Surrogate-model predictions

At the estimated HSE level, C on Ga's site next to P on Ga's site in β-Ga2O3 (C2/m) (remark: shallow levels aren't counted) shows a (+1/+3) defect level above the top of the valence band of 3.17 eV.

At the ML-estimated HSE level, the Y-Fe pair (Y$_\text{Al}$–Fe$_\text{Al}$) in alpha-Al$_2$O$_3$ (R$\bar{3}$c) (remark: shallow levels aren't counted) shows a (0/+1) defect level above the top of the valence band of 1.27 eV.

At the ML-estimated HSE level, the Ni-Fe pair (Ni$_\text{i}$–Fe$_\text{B}$) in cubic BN shows a pairing energy (positive = bound) for E$_F$ at the CBM of 1.23 eV.

According to ML-estimated HSE, In on Mo's site next to W on Mo's site in 2H-MoS2 (P63/mmc) (remark: shallow levels aren't counted) has a (−2/−1) defect level above the top of the valence band of 0.46 eV.

At the ML-estimated HSE level, the S-B pair (S$_\text{Si}$–B$_\text{Si}$) in diamond cubic Si shows a pairing energy (positive = bound) for B$_\text{Si}^{-1}$ + S$_\text{Si}^{+2}$ ⇌ (B$_\text{Si}$–S$_\text{Si}$)$^{+1}$ of 0.8 eV.

According to ML-HSE, the In-H pair (In$_\text{Si}$–H$_\text{C}$) in 4H-SiC (P6$_3$mc) (remark: shallow levels aren't counted) has a (−1/0) defect level above the top of the valence band of 1.53 eV.

According to ML-predicted HSE, the O-In pair (O$_\text{Zn}$–In$_\text{Zn}$) in wurtzite ZnO (P6$_3$mc) has a pairing energy (positive = bound) for In$_\text{Zn}^{+1}$ + O$_\text{Zn}^{+1}$ ⇌ (In$_\text{Zn}$–O$_\text{Zn}$)$^{+2}$ of -0.06 eV.

According to estimated r²SCAN, I interstitial migration in ordered zinc blende In$_{0.5}$Ga$_{0.5}$As (q = -1) has a migration barrier of 0.73 eV.

According to ML-predicted r²SCAN, N interstitial migration in polar orthorhombic HfO$_2$ (q = -1) has a migration barrier of 1.04 eV.

According to ML-predicted HSE, Co interstitial migration in diamond-cubic C (q = +3) has a migration barrier of 1.86 eV.

According to ML-estimated HSE, the Zr-Nb pair (Zr$_\text{i}$–Nb$_\text{Zr}$) in monoclinic ZrO$_2$ has a pairing energy (positive = bound) for E$_F$ at midgap of -0.38 eV.

According to estimated HSE, the Co-Cd pair (Co$_\text{i}$–Cd$_\text{Zn}$) in zinc blende ZnSe (F$\bar{4}$3m) (remark: shallow levels aren't counted) has a (0/+1) defect level below the bottom of the conduction band of 0.02 eV.

According to ML-HSE, Hf on Al's site next to Li on Al's site in zinc-blende AlAs (F-43m) (remark: shallow levels aren't counted) has a (−1/0) defect level above the top of the valence band of 0.4 eV.

At the ML-HSE level, the F-C pair (F$_\text{i}$–C$_\text{Ge}$) in α-quartz GeO$_2$ shows a pairing energy (positive = bound) for neutral pair from neutral constituents of 0.99 eV.

According to ML-estimated HSE, the Zn-Hf pair (Zn$_\text{Al}$–Hf$_\text{Al}$) in rhombohedral LaAlO$_3$ (R$\bar{3}$c) (remark: shallow levels aren't counted) has a (+1/+2) defect level above the top of the valence band of 0.3 eV.

At the surrogate r²SCAN level, F interstitial migration in rock salt TiC shows a migration barrier of 2.72 eV.